Rough figures, taken from calculations and perturbed at random

Task: estimate the approximate HSE result for the complex formed by N replacing O and La replacing Hf in ferroelectric orthorhombic HfO2.
Answer: Eb (La_Hf′ + N_O^• → (La_Hf–N_O)^×, positive = bound) 0.66 eV